Estimated by a model fitted to DFT

When the nearest-neighbour configuration of a single Fe atom replacing Si and a vacant O site in quartz (SiO2) (P3221) is calculated with estimated HSE06, the binding energy of the complex formed via Fe_Si(0) + v_O(+2) → Fe_Si–v_O(+2) is 1.48 eV. We ran ML-HSE06 on S on O's site next to interstitial F in wurtzite ZnO (P63mc) (remark: shallow levels aren't counted) and found that its energy of the +1/-1 transition above the valence band top is 1.18 eV. When the nearest-neighbour pair of a single Mo atom replacing In and a vacant O site in cubic In2O3 is calculated with ML-HSE06, the binding energy (positive if they attract) (between neutral defects) is 0.37 eV. We ran ML-HSE06 on Te on N's site next to Zn on Al's site in w-AlN and found that its binding energy (positive if they attract) (Te_N(+1) + Zn_Al(-1) → Te_N–Zn_Al(0)) is 1.17 eV.